Surrogate-model predictions for known or invented materials

ML-r²SCAN predicts that La3Nb2Ag3 (P-62m, No. 189) has an imaginary part of the interband dielectric function at 0.5 eV of 77.